# Estimates from a network trained on simulations for known or invented materials (not first-principles results)

ML-r²SCAN run on RbSbO4 [C2/c] finished: elastic constant (C12) = 25 GPa
ML-r²SCAN run on Rb2EuP4O12 [I-4, No. 82] finished: elastic constant (C13) = 21 GPa
ML-r²SCAN run on Fr2CuF4 [Cmce, No. 64] finished: hole mass (along c) = 2.7 m_e
ML-r²SCAN+rVV10 with HSE06 band edges run on I-42m Cu2ZnGeS4(001) on Fm-3m GeTe(100), fit 3 finished: conduction offset (film less substrate) = 0.7 eV